Formula	Symmetry	Method	Result
MgHfPtGa	F-43m	ML-r2SCAN meta-GGA	R(550 nm) 41.6 %
WN(10-10) [P-6m2]/B13C2(0001) [R-3m] stack	-	ML-r2SCAN+rVV10	work function difference (WN minus B13C2) -0.13 eV